MnGeO4 (#109) by ML-r2SCAN+U -> separation of the two highest valence bands in the VBM spin channel 0.329 eV